| crystal | space group | case | functional | remark | result |
|---|---|---|---|---|---|
| PtBrCl₃ | Cc, monoclinic | - | ML-r2SCAN+rVV10 shifted to the HSE06 gap | - | direct absorption at 589 nm 0.0 per μm |
| TiSe₂O₆ | Pa3̄, cubic | As_O center, in the growth environment that most promotes this defect | ML-r2SCAN with HSE06 band edges | further charges may be stable | formation energy with Fermi level at valence band top (charge 0) 4.42 eV |
| Hg₅Ag₁₀Ta₂Ge₃Se₁₅S₅ | Pmmm, orthorhombic | - | ML-r2SCAN+rVV10 shifted to the HSE06 gap | - | onset of direct absorption at 1 per μm 1.36 eV |
| IrCs₂I₄Cl₂ | I4/mmm, tetragonal | at a temperature of 300 K | ML-r2SCAN+rVV10 | - | lattice thermal conductivity 0.49 W/(m K) |
| intermetallic Ba₅MnIr₂ | Pbam, orthorhombic | - | ML-r²SCAN | - | cohesive energy 3.61 eV/atom |
| Ho(SH)2Br | P21/m | - | ML-r2SCAN+rVV10 | - | vibrational free energy (50 K) 104.5 meV/atom |
| intermetallic Sr₈Ag | I4/mmm, tetragonal | - | ML-r²SCAN | - | interband ε2 (0.5 eV) 64 |
| Y₂Ge₃RuGa₄ | P4̄m2, tetragonal | - | ML-r²SCAN | - | universal anisotropy index 0.79 |
| calcium tantalum tungsten oxide (Ca₂TaWO₆) | P2₁/c, monoclinic | - | ML-r2SCAN+U | - | hydrostatic bulk modulus 178 GPa |
| InSb(110) contacted by LuRh₂(100) | - | - | ML-r2SCAN+rVV10 with HSE06 band edges | this method failed a lab check | hole barrier 0.21 eV |
| intermetallic Cr₃Fe₁₅CoNi₂₆ | C2/m, monoclinic | - | ML-r²SCAN | - | interband ε2 (0.75 eV) 48.2 |
| Si₂P₃H₁₅C₁₆O₈ | P2₁/m, monoclinic | - | ML-r2SCAN + spin-orbit coupling | - | valence spin splitting 0.00 meV |